MnIr4 [I4/mmm, no. 139] by ML-r²SCAN => elastic constant (C44) 221.1 GPa